Predictions of a model fitted to DFT for materials that may not exist (not calculations):

According to ML-r²SCAN, Sn1 Sr3 (P6$_3$/mmc) has an elastic constant C$_{33}$ of 47 GPa.
At the ML-r²SCAN level, Al1 Ba2 K1 Mg16 (I4/mmm) shows an elastic constant C$_{33}$ of 52 GPa.
According to ML-r²SCAN, Cr1 Cu1 Ni1 Ta1 (I$\bar{4}$m2) has an elastic constant C$_{33}$ of 259 GPa.
At the ML-r²SCAN level, Ga2 Pt6 Rh1 (P$\bar{6}$2m) shows an elastic constant C$_{33}$ of 282 GPa.
At the ML-r²SCAN level, MoSiC2 (P63mc) shows an elastic constant C$_{33}$ of 577 GPa.
At the ML-r²SCAN level, Mg3Al8In4Pd15 (C2/m) shows an elastic constant C$_{33}$ of 207 GPa.
According to ML-r²SCAN, Ag2 F6 P1 (C2/c) has an elastic constant C$_{33}$ of 51 GPa.
At the ML-r²SCAN level, H2 Mo1 Si2 (I4/mmm) shows an elastic constant C$_{33}$ of 234 GPa.
According to ML-r²SCAN, Al1 Bi2 Cd9 (P4/mmm) has an elastic constant C$_{33}$ of 64 GPa.
According to ML-r²SCAN, Sc2Pt3Au2 (C2/m) has an elastic constant C$_{33}$ of 229 GPa.
At the ML-r²SCAN level, H2 I1 Nd1 O2 (P2$_1$/m) shows an elastic constant C$_{33}$ of 60 GPa.
At the ML-r²SCAN level, BaMgZr2In (C2/c) shows an elastic constant C$_{33}$ of 77 GPa.
According to ML-r²SCAN, Ge3 Mg10 Mn3 (P$\bar{6}$2m) has an elastic constant C$_{33}$ of 105 GPa.
According to ML-r²SCAN, Au9 Ta10 (C2/c) has an elastic constant C$_{33}$ of 284 GPa.
According to ML-r²SCAN+rVV10, Cs2 O8 Pb1 S2 (R$\bar{3}$m) has an elastic constant C$_{33}$ of 60 GPa.
At the ML-r²SCAN level, As1 Ca1 Pt1 (Pnma) shows an elastic constant C$_{33}$ of 167 GPa.
At the ML-r²SCAN level, Pa2 Te1 (C2/m) shows an elastic constant C$_{33}$ of 133 GPa.
At the ML-r²SCAN level, Cr1 Ru1 V6 (Cmmm) shows an elastic constant C$_{33}$ of 309 GPa.
According to ML-r²SCAN, Li4Mg2AlSi (P-4m2) has an elastic constant C$_{33}$ of 78 GPa.
According to ML-r²SCAN, Al1 La6 Rh5 (Immm) has an elastic constant C$_{33}$ of 105 GPa.
At the ML-r²SCAN level, Al2 Ca1 Zn3 (Cmcm) shows an elastic constant C$_{33}$ of 119 GPa.
According to ML-r²SCAN, Fe1 Ga12 Mg4 Ru1 (R$\bar{3}$) has an elastic constant C$_{33}$ of 119 GPa.
At the ML-r²SCAN+U level, Mg2 Nb1 O6 Po1 (P1) shows an elastic constant C$_{33}$ of 185 GPa.
At the ML-r²SCAN level, lanthanum(III) selenite (P$\bar{1}$) shows an elastic constant C$_{33}$ of 82 GPa.